Calculated results with some random noise added

crystal; case; functional; ε(0/-2) − E_V [eV]
monoclinic HfO2; complex of Sn on the Hf site and an extra, interstitial O atom; approximate HSE06; 2.78